Estimates, from a fitted model

# ML-estimated fundamental gap [electronvolts]
K3PbCl5 = 4.28
Sr4LiTa3O12 = 4.49
AlBr = 2.06
Pb0.6Ba0.4Te0.6Se0.35S0.05 = 0.89
AsKSe5Ti = 1.15
Ba6La3ZrCo3O17 = 1.81
MgGe2S5 = 2.92
K2S0.9Se0.1 (Fm-3m, no. 225) = 2.08